# Values estimated by a neural network for known or invented materials (not calculations)

When monoclinic As2CrO7Rb (P2, #3) is calculated with ML-r2SCAN+U, the E(VB) − E(VB−1) in the spin channel of the valence-band maximum is 0.009 eV.

When monoclinic Br4Fe8NbO16P3 (Cm, #8) is calculated with ML-r2SCAN+U, the E(VB) − E(VB−1) in the spin channel of the valence-band maximum is 0.079 eV.